Machine-learning estimates, not calculations

Formula, Case, Method, Remark, "+6/+4 level, VBM-referenced [eV]"
3C-SiC, complex of chlorine in place of one carbon atom and a Cl_C substitution, ML-HSE06, shallow levels aren't counted, 0.26